amorphous Mo69Cu19Al12 | ML-DFT (r2SCAN) (remark: a learned potential made the glass) | mass density (ρ) 8.99 g/cc
V2Ru5Ir(011) [Amm2] | ML-DFT-PBEsol | surface energy γ 3.13 J/m2